Output of a DFT surrogate for real and hypothetical materials:

With ML-r2SCAN with HSE06 band edges, we obtain for a La(Hg) center in triclinic Hg₂P₂O₇·2H₂O (P1̄, no. 2) (remark: further charges may be stable) a (0/+) CTL above the VBM of 3.26 eV.

With ML-r2SCAN+rVV10 with HSE06 band edges, we obtain for a La(Ni) center in monoclinic Ni₃O₂S (Cc, no. 9) (remark: further charges may be stable) a (0/+) CTL above the VBM of 1.84 eV.